ML estimates

1. amorphous Al52Y39Si9 oxide: ML-r2SCAN with HSE06's shift (remark: a learned potential made the glass; this method failed a lab check) estimated band gap energy by the Tauc method 5.9 eV
2. Cs₁₅H₂Au₃I₁₀ (space group P1): ML-r2SCAN and r2SCAN+rVV10 static relative permittivity 6.5
3. Ge₆P₄(102̄) slab (space group P2₁/c): ML-r2SCAN+rVV10 ionization potential 5.1 eV
4. BaSi₇N₁₀ (space group Pc), N interstitial (Nᵢ): ML-r2SCAN with HSE06 band edges (remark: further charges may be stable) (+/0) donor level above the valence band 1.6 eV
5. Li₂CdSiTeSe₃ (space group P1), Li vacancy hopping, ion charge: 1, path: the easiest: ML-HSE06 on a learned potential's paths migration energy ΔE_m 0.5 eV
6. Ba₃NdRu₂O₉ (space group P6₃/mmc), neutral Nd vacancy (VNd), Nd-rich: ML-DFT-r2SCAN formation energy E_f 8.1 eV
7. Lu₂ZrO₅ (space group Cmcm), N atom occupying an O lattice site (NO): ML-r2SCAN with HSE06 band edges (remark: further charges may be stable) (+/0) donor level above the valence band 1.4 eV
8. Si0.875Sn0.125/Al0.5625Ga0.4375As on Ge(110): ML-HSE06 + SOC (remark: this method failed a lab check) conduction band step from Si₀.₈₇₅Sn₀.₁₂₅ to Al₀.₅₆₂₅Ga₀.₄₃₇₅As 0.6 eV